Note: every value here is a machine-learned estimate of the named method's result; none was calculated or measured. Some random noise has been added.

The ML-estimated HSE06 prediction for the binding energy of the complex (positive if bound) for neutral pair from neutral constituents of Ba incorporated on the B sublattice adjacent to F incorporated on the N sublattice in h-BN (P63/mmc, No. 194) is 7.51 eV.
In the case of interstitial Ag next to interstitial H in wurtzite BeO (P63mc), the association energy (positive if bound) for neutral defects from ML-estimated HSE06 is about 1.58 eV.
The short answer is that the ML-estimated HSE06 binding energy for neutral defects (isolated defects minus complex) for the complex formed by interstitial Nb and interstitial Ru in sinoite (disilicon dinitride oxide) is about 2.6 eV.
[ML-estimated HSE06] The association energy (neutral defects, > 0 is attractive) for a pair made of Sn substituting for Zn and an interstitial C atom (Sn_Zn–Cᵢ) in cubic ZnTe (F-43m, cubic) is 2.2 eV.
The ML-estimated HSE06 result for the binding energy (positive if they attract) (between neutral defects) of a Mn–Bi defect pair (Mn_i–Bi_O) in C-type Sc2O3 is about 2.9 eV.
Modelling a Te–Cl defect pair (Te_Se–Cl_Se) in cubic ZnSe with ML-estimated HSE06, one finds that the binding energy (positive if they attract) (between neutral defects) is 0.2 eV.
Checked the ML-estimated HSE06 pair binding energy for one tungsten atom adsorbed on the sheet and iron substituting for Te on neighbouring sites in single-layer MoTe2 (remark: all defects neutral) and got 1.7 eV.
We consider the (As_Ga + Mn_i) complex in monoclinic gallia, for which the ML-estimated HSE06 binding energy (positive if they attract) (between neutral defects) is 1.43 eV.
For a defect pair of an interstitial hafnium atom and a missing oxygen atom in cubic Sc2O3 (Ia-3), the binding energy (positive if they attract) (between neutral defects) at the ML-estimated HSE06 level of theory is 1.5 eV.
The value we adopt for the ML-estimated HSE06 binding energy Eb for neutral defects (positive means attraction) of a gold–nitrogen defect pair (Au_{i}–N_{i}) in baddeleyite (zirconia) is 1.61 eV.
The ML-estimated HSE06 number for the pair binding energy (neutral defects, energy cost of separating the pair) of Mg replacing In next to a N interstitial in ZB InP is 1.0 eV.
Estimated binding energy (neutral pair relative to its separate neutral parts, positive if bound) for single-layer MoSe2 with an adsorbed chromium atom sitting right next to boron on the Mo sublattice (ML-estimated HSE06): 4.03 eV.
Entry for zirconium on the Mo sublattice directly beside an adsorbed hafnium atom in single-layer MoSe2: ML-estimated HSE06 neutral-pair binding energy = 1.3 eV.
For Ca on Zr's site next to interstitial W in HfZrO4 (Pc, an ordered alloy), the ML-estimated HSE06 binding energy (positive if they attract) (between neutral defects) is about 6.2 eV.
